Surrogate-model predictions

We ran ML-predicted HSE06 on Mg replacing a Si atom beside B at a Si site in 4H-SiC (space group P63mc) and found that its pair binding energy at total charge -1 is 0.49 eV.
When a single F atom replacing O directly beside the Mo_Hf substitutional defect in baddeleyite-type HfO2 is calculated with ML-predicted HSE06, the binding energy (positive if they attract) (F_O(+1) + Mo_Hf(-3) → F_O–Mo_Hf(-2)) is 1.09 eV.
We ran estimated HSE06 on substitutional Al on the Si sublattice paired with Pd at a Si site in diamond cubic Si (space group Fd-3m) and found that its complex binding energy with E_F at the valence band's top is 1.25 eV.
We ran estimated HSE06 on La replacing an Al atom next to Sn on the Al site in α-Al2O3 and found that its neutral-state association energy is 0.18 eV.